These calculated values have been blurred a little, so none is exact

[approximate DFT-HSE06] monoclinic gallium oxide, Zn–Fe complex (Zn_Ga–Fe_Ga): complex binding energy (positive means attraction) for Fe_Ga⁺ + Zn_Ga⁺ ⇌ (Fe_Ga-Zn_Ga)²⁺ = -0.2 eV
[approximate DFT-HSE06] alpha-Al2O3 (space group R-3c), Hf on Al's site next to interstitial H: complex binding energy (positive means attraction) for Hf_Al⁻ + H_i⁻ ⇌ (Hf_Al-H_i)²⁻ = 0.85 eV
[approximate DFT-HSE06] zinc blende gallium arsenide, O–In complex (O_As–In_Ga): complex binding energy (positive means attraction) for neutral pair from neutral constituents = 0.04 eV
[approximate DFT-HSE06] romarchite (tin monoxide), K–F complex (K_Sn–F_O): complex binding energy (positive means attraction) for neutral pair from neutral constituents = 1.93 eV
[approximate DFT-HSE06] m-hafnium oxide, H–N complex (H_i–N_O) (remark: the host may rearrange around N_O–H_i(+6); N_O–H_i(+6) may not be converged; the host may rearrange around N_O(+6); N_O(+6) may not be converged): complex binding energy (positive means attraction) for Fermi level at the host's own trapped hole's level = -0.46 eV
[approximate DFT-HSE06] alpha-quartz SiO2 (space group P3221), Zr on Si's site next to Zr on Si's site: complex binding energy (positive means attraction) for E_F = E_v + E_g/2 = -0.01 eV
[approximate DFT-HSE06] bixbyite In2O3 (space group Ia-3), F on O's site next to F on O's site: complex binding energy (positive means attraction) for F_O⁺ + F_O⁺ ⇌ (F_O-F_O)²⁺ = -0.43 eV
[approximate DFT-HSE06] wurtzite GaN (space group P63mc), Ca on Ga's site next to interstitial F (remark: Ca_Ga–F_i(0) can rearrange into a lower defect; Ca_Ga–F_i can rearrange into a lower defect; F_i can rearrange into a lower defect): complex binding energy (positive means attraction) for Ca_Ga⁻ + F_i⁺ ⇌ (Ca_Ga-F_i)⁰ = 1.14 eV
[approximate DFT-HSE06] zinc blende Si0.5Ge0.5, Sb–B complex (Sb_Si–B_Ge), an ordered alloy: complex binding energy (positive means attraction) for neutral pair from neutral constituents = 1.64 eV
[approximate DFT-HSE06] rutile tin dioxide (space group P4_2/mnm, No. 136), H–Zn complex (H_i–Zn_Sn) (remark: the host may rearrange around Zn_Sn–H_i(+1)): complex binding energy (positive means attraction) for Zn_Sn⁰ + H_i⁺ ⇌ (Zn_Sn-H_i)⁺ = 0.86 eV
[approximate DFT-HSE06] molybdenite (molybdenum disulfide) (space group P6_3/mmc, No. 194), P–Cl complex (P_S–Cl_S): complex binding energy (positive means attraction) for Cl_S⁰ + P_S⁻ ⇌ (Cl_S-P_S)⁻ = 0.01 eV
[approximate DFT-HSE06] 2H-WS2 (space group P63/mmc), N on S's site next to N on S's site: complex binding energy (positive means attraction) for neutral pair from neutral constituents = 0.16 eV
[approximate DFT-HSE06] 4H-silicon carbide (space group P6_3mc, No. 186), O–Ti complex (O_i–Ti_Si): complex binding energy (positive means attraction) for Ti_Si⁰ + O_i⁺ ⇌ (Ti_Si-O_i)⁺ = 1.15 eV
[approximate DFT-HSE06] diamond cubic silicon (space group Fd-3m, No. 227), In–Al complex (In_Si–Al_Si): complex binding energy (positive means attraction) for Al_Si⁻ + In_Si⁻ ⇌ (Al_Si-In_Si)²⁻ = -0.72 eV
[approximate DFT-HSE06] w-aluminum nitride, N–B complex (N_i–B_Al): complex binding energy (positive means attraction) for B_Al⁺ + N_i²⁺ ⇌ (B_Al-N_i)³⁺ = 2.06 eV
[approximate DFT-HSE06] zinc blende aluminum arsenide, H–Te complex (H_i–Te_As) (remark: Te_As–H_i(+2) is lower with its parts further apart): complex binding energy (positive means attraction) for Te_As⁺ + H_i⁺ ⇌ (Te_As-H_i)²⁺ = -0.28 eV